{"formula": "interface between HfRh3 and CdS(10-10)", "xc": "ML-r2SCAN with HSE06 band edges", "remark": "this method failed a lab check", "n-type Schottky barrier [eV]": 0.12}